Machine-learning estimates, not calculations

wurtzite AlN in P63mc, B_Al-P_N complex by surrogate HSE06 => reaction energy gain for B_Al(+1) + P_N(+2) → B_Al–P_N(+3) 1.87 eV
zinc-blende GaAs, Mn occupying one Ga site next to the Cl-on-As substitution by surrogate HSE06 => binding energy (positive if they attract) (between neutral defects) 1.72 eV
Hf0.5Zr0.5O2 in hafnia's polar orthorhombic form, with Hf and Zr in alternate (001) planes, one N atom in place of a host O atom in the first coordination shell of Ba occupying one Zr site by surrogate HSE06 => binding energy for E_F pinned at the conduction band's bottom -0.66 eV
4H-SiC, extra C atom between lattice sites and Hf occupying one Si site side by side by estimated HSE06 => defect-pair binding energy for Hf_Si(0) + C_i(-1) → Hf_Si–C_i(-1) 0.97 eV
diamond cubic Si in Fd-3m, Ag_Si substitution next to a Li atom at an interstitial site by ML-predicted HSE06 => binding energy of the -2 complex 1.22 eV
monoclinic HfO2 in P21/c, Hf on O's site next to interstitial vanadium (V, which isn't a vacancy) by ML-estimated hybrid DFT (HSE06) (remark: shallow levels aren't counted) => (-/2-) CTL above the VBM 5.17 eV
β-Ga2O3, first-neighbour pair formed by Li at an interstitial site and a vacancy on the Ga sublattice by ML-estimated HSE06 => defect-pair binding energy for v_Ga(0) + Li_i(+1) → v_Ga–Li_i(+1) 1.5 eV
monoclinic ZrO2, diffusing Co interstitials in the +1 charge state by surrogate r2SCAN => kinetic barrier to long-range diffusion 2.65 eV
α-aluminum(III) oxide in R-3c, no. 167, vanadium in an interstitial position adjacent to lithium substituting for aluminum by ML-predicted HSE06 => binding energy (neutral defects, positive = bound) 10.38 eV
alpha-GaN, complex of a vacancy on the nitrogen site and a beryllium atom at an interstitial site by surrogate HSE06 => binding energy (positive if they attract) (v_N(+1) + Be_i(+2) → v_N–Be_i(+3)) -0.49 eV
α-quartz SiO2, nearest-neighbour pair of P on the Si sublattice and a single H interstitial by ML-predicted HSE06 => binding energy associated with P_Si(-1) + H_i(-1) → P_Si–H_i(-2) 0.09 eV
zincite (ZnO), N in place of one O atom next to a Nb atom occupying a Zn site by ML-HSE06 => binding energy (positive if they attract) (Fermi level at the conduction band's bottom) 1.17 eV